Estimates for ideal, clean interfaces

We ran ML-r²SCAN+rVV10 on the KBr(100)/cubic HfO2(110) interface and found that its interfacial work of separation is 0.47 J m-2.
When the IrGe4(10-11)/Pt2Si(100) interface is calculated with ML-r²SCAN+rVV10, the interfacial work of separation is 2.25 J m-2.
We ran ML-r²SCAN+rVV10 on the LiTl(110)/PdTe(10-10) interface and found that its interfacial work of separation is 1.21 J m-2.
We ran ML-r²SCAN+rVV10 on C2/m SrBi2O4(100) on P-4m2 InGaAs2(100) [zincblende (110)] and found that its interfacial work of separation is 0.63 J m-2.
When the Ni2Si(001)/HoHg(100) interface is calculated with ML-r²SCAN+rVV10, the interfacial work of separation is 3.7 J m-2.
When Fm-3m LaP(100) on Pm-3m SrTiO3(100) is calculated with ML-r²SCAN+rVV10, the interfacial work of separation is 1 J m-2.
When Fm-3m LuN(100) on P2/c MgWO4(110) is calculated with ML-r²SCAN+rVV10, the interfacial work of separation is 1.01 J m-2.
When the tetragonal YSi2(001)/BiCuS2(001) interface is calculated with ML-r²SCAN+rVV10 (remark: this method failed a lab check: work of separation), the interfacial work of separation is 0.89 J m-2.
We ran ML-r²SCAN+rVV10 on Pa-3 MgSe2(110) on Fm-3m SnF3(100) and found that its interfacial work of separation is 0.76 J m-2.
We ran ML-r²SCAN+rVV10 on the TiGa3(112)/Y2Si2O7(110) interface (remark: this method failed a lab check: work of separation) and found that its interfacial work of separation is 0.92 J m-2.
We ran ML-r²SCAN+rVV10 on the Mo(110)/LiO(0001) interface (remark: this method failed a lab check: work of separation) and found that its interfacial work of separation is 0.82 J m-2.
When Cu(001) on TaN(11−20) (ε-TaN structure) is calculated with ML-r²SCAN+rVV10 (remark: this method has passed no lab check, and failed one on pairs that react), the interfacial work of separation is 2.12 J m-2.
We ran ML-r²SCAN+rVV10 on the NiAs(10-11)/Fe(111) interface and found that its interfacial work of separation is 3.61 J m-2.
We ran ML-r²SCAN+rVV10 on the Ta2Si(101)/Pb(001) interface (remark: this method has passed no lab check, and failed one on pairs that react) and found that its interfacial work of separation is 1.76 J m-2.
We ran ML-r²SCAN+rVV10 on the K(110)/V2AlC(10-10) interface and found that its interfacial work of separation is 0.82 J m-2.
We ran ML-r²SCAN+rVV10 on the Ta2Se(001)/Be(0001) interface and found that its interfacial work of separation is 0.54 J m-2.